{"compound": "monolayer GaSe on Sn(100)", "method": "ML-r²SCAN+rVV10", "unrelaxed work of separation [J/m²]": 0.32}
{"compound": "1L ZrNCl on an AuAl2(111) electrode", "method": "ML-r²SCAN+rVV10", "unrelaxed work of separation [J/m²]": 0.36}
{"compound": "1L MoS2 on a Cu(110) electrode", "method": "ML-r²SCAN+rVV10", "unrelaxed work of separation [J/m²]": 1.13}
{"compound": "1L HfS2 on a Ti(11-20) electrode", "method": "ML-r²SCAN+rVV10", "unrelaxed work of separation [J/m²]": 3.75}
{"compound": "1L PdSe2 on a Ti(0001) electrode", "method": "ML-r²SCAN+rVV10", "unrelaxed work of separation [J/m²]": 5.81}
{"compound": "1L ZrSe2 on a Rh(111) electrode", "method": "ML-r²SCAN+rVV10", "unrelaxed work of separation [J/m²]": 1.57}
{"compound": "1L SnSe on an Ir(111) electrode", "method": "ML-r²SCAN+rVV10", "unrelaxed work of separation [J/m²]": 1.81}
{"compound": "1L GaSe on a Bi(01-12) electrode", "method": "ML-r²SCAN+rVV10", "unrelaxed work of separation [J/m²]": 0.28}
{"compound": "1L arsenene on a TaC(100) electrode", "method": "ML-r²SCAN+rVV10", "unrelaxed work of separation [J/m²]": 0.93}
{"compound": "monolayer InSe on Ti2CCl2", "method": "ML-r²SCAN+rVV10", "unrelaxed work of separation [J/m²]": 0.22}
{"compound": "1L ZrSe3 on an Au(110) electrode", "method": "ML-r²SCAN+rVV10", "unrelaxed work of separation [J/m²]": 1.08}
{"compound": "1L SnS on a RuO2(110) electrode", "method": "ML-r²SCAN+rVV10", "unrelaxed work of separation [J/m²]": 1.90}
{"compound": "1L GaS on a NiSi2(110) electrode", "method": "ML-r²SCAN+rVV10", "unrelaxed work of separation [J/m²]": 0.31}
{"compound": "monolayer PdS2 on Nb(110)", "method": "ML-r²SCAN+rVV10", "unrelaxed work of separation [J/m²]": 6.21}
{"compound": "1L MoS2 on a Ti(0001) electrode", "method": "ML-r²SCAN+rVV10", "unrelaxed work of separation [J/m²]": 2.98}
{"compound": "1L ZrS3 on a Cu(111) electrode", "method": "ML-r²SCAN+rVV10", "unrelaxed work of separation [J/m²]": 1.50}
{"compound": "monolayer HfSe2 on Cu(110)", "method": "ML-r²SCAN+rVV10", "unrelaxed work of separation [J/m²]": 1.00}
{"compound": "1L Sb2Te3 on a Zn(10-10) electrode", "method": "ML-r²SCAN+rVV10", "unrelaxed work of separation [J/m²]": 0.45}
{"compound": "monolayer GaSe on NiTe2", "method": "ML-r²SCAN+rVV10", "unrelaxed work of separation [J/m²]": 0.26}
{"compound": "1L SnSe on a TiN(110) electrode", "method": "ML-r²SCAN+rVV10", "unrelaxed work of separation [J/m²]": 3.06}
{"compound": "1L MoSSe (Se side down) on a WSi2(110) electrode", "method": "ML-r²SCAN+rVV10", "unrelaxed work of separation [J/m²]": 0.83}
{"compound": "1L HfS2 on an Au(111) electrode", "method": "ML-r²SCAN+rVV10", "unrelaxed work of separation [J/m²]": 0.53}
{"compound": "1L PtTe2 on an In(101) electrode", "method": "ML-r²SCAN+rVV10", "unrelaxed work of separation [J/m²]": 0.57}
{"compound": "1L BiOCl on a Re(10-10) electrode", "method": "ML-r²SCAN+rVV10", "unrelaxed work of separation [J/m²]": 0.64}